Estimated by a model fitted to DFT

ML-predicted r2SCAN+rVV10 gives hexagonal NdGa₂(101̄2)/trigonal Ta₂C(011̄1) a work of separation of 2.6 J/m². ML-predicted r2SCAN+rVV10 gives Sb(0001)/Mo₂C(101) (remark: this method has passed no lab check, and failed one on pairs that react) a work of separation of 2 J/m². ML-predicted r2SCAN+rVV10 gives Au(001)/RuO₂(110) (remark: this method has passed no lab check, and failed one on pairs that react) a work of separation of 1.4 J/m². ML-predicted r2SCAN+rVV10 predicts that Sc(0001)/ScB₂(101̄1) (remark: this method has passed no lab check, and failed one on pairs that react) has a work of separation of 3.1 J/m². ML-predicted r2SCAN+rVV10 predicts that hexagonal Al₅C₃N(0001)/cubic CaO(100) has a work of separation of 0.8 J/m². ML-predicted r2SCAN+rVV10 predicts that hexagonal Ru(101̄0)/orthorhombic Sr₂PdO₃(001) (remark: this method failed a lab check: work of separation) has a work of separation of 1.3 J/m². ML-predicted r2SCAN+rVV10 predicts that B1 MgO(100)/tetragonal PrOI(001) has a work of separation of 0.2 J/m². ML-predicted r2SCAN+rVV10 gives Mn5Si3-type Ti₅Si₃(101̄0)/pyrochlore Bi₂Ru₂O₇(110) a work of separation of 5.3 J/m².